Estimates for ideal, clean interfaces

tetragonal CoSn2(101) on trigonal BaMg2Sb2(0001) by ML-r2SCAN+rVV10 (remark: this method failed a lab check: work of separation) => work of separation 0.81 J/m²
Fd-3m LaNi2(100) on Pm-3m LaAlO3(110) by ML-r2SCAN+rVV10 (remark: this method failed a lab check: work of separation) => work of separation 1.48 J/m²
hexagonal WC(10-10) on rhombohedral CdCN2(01-12) by ML-r2SCAN+rVV10 (remark: this method failed a lab check: work of separation) => work of separation 1.12 J/m²
fluorite-structured SrF2(111) covered by Al(111) by ML-r2SCAN+rVV10 (remark: this method failed a lab check: a work of adhesion's change between two substrates) => work of separation 0.43 J/m²